Approximate values from a learned model (not first-principles results)

| Compound | Functional | Remark | Valence-band edge of the film above that of the substrate [eV] |
|---|---|---|---|
| Ibam SiSe2(010) on F-43m CdSe(110) | ML-r²SCAN+rVV10 with HSE06 band edges | - | -0.29 |
| Pm-3m BaSnO3(100) on Fm-3m Rb2SnCl6(110) | ML-r²SCAN+rVV10 with HSE06 band edges | - | 1.71 |
| tetragonal PrOBr(001)/trigonal BaZnO2(01-12) stack | ML-r²SCAN+rVV10 with HSE06 band edges | 4f levels left out | -0.95 |
| Fm-3m Ar(100) on Pbam PbZrO3(001) | ML-r²SCAN+rVV10 with HSE06 band edges | - | -5.51 |
| tetragonal Cu2ZnSiTe4(110)/rhombohedral InBO3(10-14) stack | ML-r²SCAN+rVV10 with HSE06 band edges | - | 3.43 |
| monoclinic Lu2SiO5(20-1)/cubic RuGe(100) stack | ML-r²SCAN+rVV10 with HSE06 band edges | - | -3.43 |
| P-6m2 GaSe(0001) on P63mc AlN(11-20) | ML-r²SCAN+rVV10 with HSE06 band edges | - | 1.17 |
| orthorhombic BiTaO4(110)/B1 CdO(100) stack | ML-r²SCAN+rVV10 with HSE06 band edges | - | -0.59 |
| columbite-type CaNb2O6(110)/rhombohedral NaHoS2(10-14) stack | ML-r²SCAN+rVV10 with HSE06 band edges | 4f levels left out | -2.47 |
| NaCl-type LiI(100)/tetragonal InGaP2(001) [zincblende (100)] stack, fit 4 | ML-r²SCAN+rVV10 with HSE06 band edges | - | -1.40 |
| cubic C(110)/rhombohedral TiNb3O6(10-11) stack | ML-r²SCAN+rVV10 with HSE06 band edges | - | -0.54 |
| cubic RbCl(100)/trigonal Pr2O2Se(01-11) stack | ML-r²SCAN+rVV10 with HSE06 band edges | 4f levels left out | -2.88 |
| wolframite-type ZnWO4(010)/monoclinic Zn3Mo2O9(10-2) stack, fit 2 | ML-r²SCAN+rVV10 with HSE06 band edges | - | -0.66 |
| cubic CuI(110)/cubic AgSbF6(110) stack | ML-r²SCAN+rVV10 with HSE06 band edges | - | 2.09 |
| tetragonal CuGaTe2(110)/hexagonal ZnO(10-10) stack, fit 2 | ML-r²SCAN+rVV10 with HSE06 band edges | - | 2.13 |
| rhombohedral LaCuO2(01-12)/cubic Si(111) stack, fit 3 | ML-r²SCAN+rVV10 with HSE06 band edges | - | -1.93 |
| Pnma BeAl2O4(101) on P4mm BaTiO3(210) | ML-r²SCAN+rVV10 with HSE06 band edges | - | -1.08 |
| trigonal CaCd2As2(10-11)/stannite-type Cu2CdSnTe4(001) stack | ML-r²SCAN+rVV10 with HSE06 band edges | - | 0.37 |
| Pna21 MgSiN2(100) on Cmcm Ta3N5(001) | ML-r²SCAN+rVV10 with HSE06 band edges | - | -0.17 |
| I4/mmm Ca4As2O(001) on P4mm BaTiO3(100) | ML-r²SCAN+rVV10 with HSE06 band edges | - | 3.15 |
| hexagonal AlN(10-10)/trigonal La2O3(01-11) stack | ML-r²SCAN+rVV10 with HSE06 band edges | - | 0.65 |
| Fd-3m Si(100) on P4/nmm CaHI(001) | ML-r²SCAN+rVV10 with HSE06 band edges | - | 1.81 |
| orthorhombic BaNb2O6(010)/rhombohedral RbNdS2(10-11) stack | ML-r²SCAN+rVV10 with HSE06 band edges | 4f levels left out | -2.16 |
| hexagonal CdS(0001)A/rhombohedral B6As(10-11) stack | ML-r²SCAN+rVV10 with HSE06 band edges | - | -0.12 |
| Fm-3m Xe(111) on Cmc21 Si2N2O(110) | ML-r²SCAN+rVV10 with HSE06 band edges | - | -0.57 |
| anti-K2NiF4-type Ca4Bi2O(001)/tetragonal BaTe2(100) stack | ML-r²SCAN+rVV10 with HSE06 band edges | - | 0.40 |
| rhombohedral NaScO2(10-11)/tetragonal YPO4(110) stack, fit 2 | ML-r²SCAN+rVV10 with HSE06 band edges | - | 1.40 |
| orthorhombic GeSe(100)/monoclinic Te2O5(100) stack | ML-r²SCAN+rVV10 with HSE06 band edges | - | 2.39 |
| hexagonal WS2(0001)/orthorhombic MgSiN2(120) stack | ML-r²SCAN+rVV10 with HSE06 band edges | - | 0.75 |
| rhombohedral KPrS2(10-14)/orthorhombic Ca3GeO(110) stack | ML-r²SCAN+rVV10 with HSE06 band edges | 4f levels left out | -3.17 |
| Fdd2 Ba3P4(010) on P63mc BeO(10-10) | ML-r²SCAN+rVV10 with HSE06 band edges | - | 4.69 |
| tetragonal GeO2(101)/orthorhombic Sb2Se3(100) stack | ML-r²SCAN+rVV10 with HSE06 band edges | - | -2.42 |